YO(NO<sub>3</sub>) (space group Pcca, orthorhombic) by ML-r2SCAN+rVV10 → Debye temperature from the mean lattice vibrational frequency 982 K
In3BiSe (space group Pmmm) by ML-r2SCAN → vibrational free energy at 100 K 3 meV atom⁻¹